Surrogate-model predictions for materials that may not exist (not calculations).

## amorphous Si83Al17 oxynitride with 60% N
ML-r²SCAN+rVV10 results
remark: a learned potential made the glass
ΔEf: -1.78 eV/atom